# Estimates from a network trained on simulations for known or invented materials

[ML-r2SCAN+rVV10] amorphous Al80Zr11Hf9 oxynitride with 6% N (remark: a learned potential made the glass): Young's modulus = 160 GPa
[ML-r2SCAN+rVV10] amorphous Fe₁₄Ge₁₅S₇₁ (remark: a learned potential made the glass): Young's modulus = 17.9 GPa
[ML-r2SCAN+rVV10] amorphous Hf87Fe13 oxide (remark: a learned potential made the glass): Young's modulus = 144 GPa
[ML-r2SCAN+rVV10] amorphous Zn₀.₇₁Ti₀.₂₉O₁.₂₉ (remark: a learned potential made the glass): Young's modulus = 97 GPa
[ML-r2SCAN+rVV10] amorphous Sr53Ge25Ca16Ga6 oxide (remark: a learned potential made the glass): Young's modulus = 61 GPa
[ML-r2SCAN meta-GGA] amorphous Co₆₂Si₂₀Ta₁₈ (remark: a learned potential made the glass; the modulus is about 15% above a fully relaxed glass's): Young's modulus = 187 GPa
[ML-r2SCAN+rVV10] amorphous H₄₃N₉Sn₄₈ (mass density 2.215 g cm⁻³) (remark: a learned potential made the glass): Young's modulus = 63 GPa
[ML-r2SCAN+rVV10] amorphous In₀.₅₈La₀.₄₂O₁.₅ (remark: a learned potential made the glass): Young's modulus = 89 GPa
[ML-r2SCAN+rVV10] amorphous Al₀.₉Y₀.₀₇Hf₀.₀₃O₁.₅₁₅ (remark: a learned potential made the glass): Young's modulus = 155 GPa
[ML-r2SCAN+rVV10] amorphous Hf₀.₆₆Pb₀.₂₄Si₀.₁OxNy (N/(N+O) = 0.5) (remark: a learned potential made the glass): Young's modulus = 117 GPa
[ML-r2SCAN+rVV10] amorphous Si₀.₆₉La₀.₂₁Al₀.₁OxNy (N/(N+O) = 0.22) (remark: a learned potential made the glass): Young's modulus = 98 GPa
[ML-r2SCAN+rVV10] amorphous Ti₀.₄₅Ta₀.₃₉Al₀.₁₆O₂.₁₁₅ (remark: a learned potential made the glass): Young's modulus = 107 GPa
[ML-r2SCAN+rVV10] amorphous Ga₀.₈₉Zr₀.₁₁O₁.₅₅₅ (remark: a learned potential made the glass): Young's modulus = 119 GPa
[ML-r2SCAN meta-GGA] amorphous Hf₁₂W₂₉Zr₅₉ (remark: a learned potential made the glass; the modulus is about 15% above a fully relaxed glass's): Young's modulus = 84 GPa
[ML-r2SCAN+rVV10] amorphous N₀.₉₄Si₀.₀₆ (mass density 3.450 g cm⁻³) (remark: a learned potential made the glass): Young's modulus = 482 GPa
[ML-r2SCAN+rVV10] amorphous Nb₀.₅₂Ti₀.₂₆Ga₀.₂₂O₂.₁₅ (remark: a learned potential made the glass): Young's modulus = 84 GPa
[ML-r2SCAN+rVV10] amorphous As₆S₁₁Te₈₃ (remark: a learned potential made the glass): Young's modulus = 18.8 GPa
[ML-r2SCAN+rVV10] amorphous In₀.₄₆Ga₀.₄₁Ge₀.₁₃O₁.₅₆₅ (remark: a learned potential made the glass): Young's modulus = 106 GPa
[ML-r2SCAN+rVV10] amorphous Si₀.₆₅Ga₀.₁₄Ge₀.₁₂Nb₀.₀₉O₁.₉₇₅ (remark: a learned potential made the glass): Young's modulus = 58 GPa
[ML-r2SCAN+rVV10] amorphous Zn55Fe26In19 oxide (remark: a learned potential made the glass): Young's modulus = 97 GPa
[ML-r2SCAN+rVV10] amorphous Mg₈S₁₆Se₁₁Si₆₅ (remark: a learned potential made the glass): Young's modulus = 68 GPa
[ML-r2SCAN+rVV10] amorphous In₀.₅Ga₀.₃₂Zn₀.₁₈O₁.₄₁ (remark: a learned potential made the glass): Young's modulus = 107 GPa
[ML-r2SCAN+rVV10] amorphous Si6Ge7Te68Se19 (remark: a learned potential made the glass): Young's modulus = 17.5 GPa
[ML-r2SCAN+rVV10] amorphous Hf₀.₅₃Ti₀.₄₇O₂ (remark: a learned potential made the glass): Young's modulus = 137 GPa